Output of a DFT surrogate for possibly hypothetical materials (not calculations)

Calculations on the (112̄0) surface of Mg₂Zr₂N (magnesium zirconium nitride) (P3̄m1) with ML-r2SCAN yield a surface energy of 1.33 J/m².
Calculations on the HfSiS/ML MoSi₂N₄ junction with ML-r2SCAN+rVV10 with HSE06 band edges (remark: this method failed a lab check) yield an electron barrier of 1.18 eV.